Surrogate-model predictions for materials that may not exist (not first-principles results)

| compound | method | remark | result |
|---|---|---|---|
| tetragonal CuInS$_{2}$(103) grown on orthorhombic ScAlN$_{2}$(100) [wurtzite (11-20)] | ML-r2SCAN+rVV10 with HSE06 band edges | - | valence band lineup (CuInS$_{2}$ measured from ScAlN$_{2}$) 0.8 eV |
| orthorhombic KNbO$_{3}$(100) grown on orthorhombic LaOS(201) | ML-r2SCAN+rVV10 with HSE06 band edges | - | valence band lineup (KNbO$_{3}$ measured from LaOS) -2.6 eV |
| Pnna SnWO4(110) on Pm-3m Ca3SnO(100) | ML-r2SCAN+rVV10 with HSE06 band edges | - | valence band lineup (SnWO$_{4}$ measured from Ca$_{3}$SnO) -2.3 eV |
| Cmc21 Gd3GaO6(110) on Cmc21 SrZnF4(010) | ML-r2SCAN+rVV10 with HSE06 band edges | 4f levels left out | valence band lineup (Gd$_{3}$GaO$_{6}$ measured from SrZnF$_{4}$) 2.7 eV |
| Ia-3 Y2O3(110) on C2/c SrSiO3(10-1) | ML-r2SCAN+rVV10 with HSE06 band edges | - | valence band lineup (Y$_{2}$O$_{3}$ measured from SrSiO$_{3}$) 1.2 eV |
| cubic LaAlO$_{3}$(110) grown on rhombohedral GaF$_{3}$(01$\bar{1}$2) | ML-r2SCAN+rVV10 with HSE06 band edges | - | valence band lineup (LaAlO$_{3}$ measured from GaF$_{3}$) 3.6 eV |
| zinc-blende AlSb(100) grown on cubic GeTe(110) | ML-r2SCAN+rVV10 with HSE06 band edges | - | valence band lineup (AlSb measured from GeTe) -0.4 eV |
| orthorhombic AlInN$_{2}$(010) [wurtzite (10-10)] grown on rhombohedral MoS$_{2}$(0001), lattice match 2 | ML-r2SCAN+rVV10 with HSE06 band edges | - | valence band lineup (AlInN$_{2}$ measured from MoS$_{2}$) -0.3 eV |
| Fm-3m PbSe(110) on C2/m Ca3V2O8(100) | ML-r2SCAN+rVV10 with HSE06 band edges | - | valence band lineup (PbSe measured from Ca$_{3}$V$_{2}$O$_{8}$) 3.4 eV |
| rhombohedral Sb$_{2}$Te$_{3}$(0001) grown on tetragonal MgF$_{2}$(110) | ML-r2SCAN+rVV10 with HSE06 band edges | - | valence band lineup (Sb$_{2}$Te$_{3}$ measured from MgF$_{2}$) 6.4 eV |
| orthorhombic antiperovskite Sr$_{3}$SiO(100) grown on spinel ZnAl$_{2}$S$_{4}$(110) | ML-r2SCAN+rVV10 with HSE06 band edges | - | valence band lineup (Sr$_{3}$SiO measured from ZnAl$_{2}$S$_{4}$) 2.8 eV |
| I41/a CaWO4(001) on P63/mmc BN(0001) | ML-r2SCAN+rVV10 with HSE06 band edges | - | valence band lineup (CaWO$_{4}$ measured from BN) -1.9 eV |
| P4/nmm BaHfN2(001) on Pm-3m BaSnO3(110), fit 3 | ML-r2SCAN+rVV10 with HSE06 band edges | - | valence band lineup (BaHfN$_{2}$ measured from BaSnO$_{3}$) 2.7 eV |
| hexagonal WS$_{2}$(0001) grown on rhombohedral SrCN$_{2}$(01$\bar{1}$2) | ML-r2SCAN+rVV10 with HSE06 band edges | - | valence band lineup (WS$_{2}$ measured from SrCN$_{2}$) -0.1 eV |
| cubic Gd$_{2}$O$_{3}$(110) grown on hexagonal LiO(10$\bar{1}$2), lattice match 3 | ML-r2SCAN+rVV10 with HSE06 band edges | 4f levels left out | valence band lineup (Gd$_{2}$O$_{3}$ measured from LiO) -0.1 eV |
| hexagonal MoSe$_{2}$(0001) grown on cubic AlAs(111)A | ML-r2SCAN+rVV10 with HSE06 band edges | - | valence band lineup (MoSe$_{2}$ measured from AlAs) -0.4 eV |
| tetragonal Bi$_{2}$OS$_{2}$(001) grown on tetragonal Cu$_{2}$CdSnS$_{4}$(001) | ML-r2SCAN+rVV10 with HSE06 band edges | - | valence band lineup (Bi$_{2}$OS$_{2}$ measured from Cu$_{2}$CdSnS$_{4}$) -0.4 eV |
| rhombohedral Ba$_{2}$BiSbO$_{6}$(10$\bar{1}$4) grown on cubic Si(111) | ML-r2SCAN+rVV10 with HSE06 band edges | - | valence band lineup (Ba$_{2}$BiSbO$_{6}$ measured from Si) -1.2 eV |
| orthorhombic SrH$_{2}$(001) grown on monoclinic ScNbO$_{4}$(010) | ML-r2SCAN+rVV10 with HSE06 band edges | - | valence band lineup (SrH$_{2}$ measured from ScNbO$_{4}$) 1.8 eV |
| R-3m KHoS2(10-14) on P-4m2 InGaAs2(112) [zincblende (110)] | ML-r2SCAN+rVV10 with HSE06 band edges | 4f levels left out | valence band lineup (KHoS$_{2}$ measured from InGaAs$_{2}$) -1.5 eV |
| P42/mnm SnO2(100) on Pnma Ca2Ge(011) | ML-r2SCAN+rVV10 with HSE06 band edges | - | valence band lineup (SnO$_{2}$ measured from Ca$_{2}$Ge) -3.5 eV |
| trigonal Te(10$\bar{1}$0) grown on SiO$_{2}$(100) (P4$_{1}$2$_{1}$2) | ML-r2SCAN+rVV10 with HSE06 band edges | - | valence band lineup (Te measured from SiO$_{2}$) 4.0 eV |
| rhombohedral Ga$_{7}$Te$_{10}$(01$\bar{1}$2) grown on orthorhombic Ba$_{2}$ZnSb$_{2}$(010) | ML-r2SCAN+rVV10 with HSE06 band edges | - | valence band lineup (Ga$_{7}$Te$_{10}$ measured from Ba$_{2}$ZnSb$_{2}$) -0.7 eV |
| sillenite Bi$_{12}$GeO$_{20}$(110) grown on cubic YN(100) | ML-r2SCAN+rVV10 with HSE06 band edges | - | valence band lineup (Bi$_{12}$GeO$_{20}$ measured from YN) -1.6 eV |
| R-3c LaAlO3(10-11) on I4/mcm SrS2(100) | ML-r2SCAN+rVV10 with HSE06 band edges | - | valence band lineup (LaAlO$_{3}$ measured from SrS$_{2}$) -3.2 eV |
| orthorhombic Sr$_{2}$SnS$_{4}$(100) grown on triclinic CaGe$_{2}$O$_{5}$(100) | ML-r2SCAN+rVV10 with HSE06 band edges | - | valence band lineup (Sr$_{2}$SnS$_{4}$ measured from CaGe$_{2}$O$_{5}$) 1.9 eV |
| F-43m NbFeSb(110) on R-3m NaTmS2(10-14) | ML-r2SCAN+rVV10 with HSE06 band edges | 4f levels left out | valence band lineup (NbFeSb measured from NaTmS$_{2}$) 1.9 eV |
| cubic Rb$_{2}$S(110) grown on SiO$_{2}$(001) (P4$_{1}$2$_{1}$2), lattice match 2 | ML-r2SCAN+rVV10 with HSE06 band edges | - | valence band lineup (Rb$_{2}$S measured from SiO$_{2}$) 4.2 eV |
| β-Ag$_{2}$MoO$_{4}$(110) grown on monoclinic Ba$_{3}$As$_{14}$(010) | ML-r2SCAN+rVV10 with HSE06 band edges | - | valence band lineup (Ag$_{2}$MoO$_{4}$ measured from Ba$_{3}$As$_{14}$) -1.1 eV |
| hexagonal AlN(10$\bar{1}$0) grown on monoclinic Te$_{2}$O$_{5}$(001), lattice match 2 | ML-r2SCAN+rVV10 with HSE06 band edges | - | valence band lineup (AlN measured from Te$_{2}$O$_{5}$) 0.9 eV |
| P42/mnm MgH2(101) on P63/mmc WSe2(0001) | ML-r2SCAN+rVV10 with HSE06 band edges | - | valence band lineup (MgH$_{2}$ measured from WSe$_{2}$) -1.5 eV |
| tetragonal CdZnTe$_{2}$(100) [zincblende (110)] grown on tetragonal AgLaOS(001) | ML-r2SCAN+rVV10 with HSE06 band edges | - | valence band lineup (CdZnTe$_{2}$ measured from AgLaOS) -0.1 eV |